Estimates for ideal, clean interfaces

- Pt2Ge(11-21) [P-62m] grown on DyNiSb(110) [F-43m]: surrogate r²SCAN+rVV10 (remark: this method failed a lab check: work of separation) work of separation 2.4 J/m²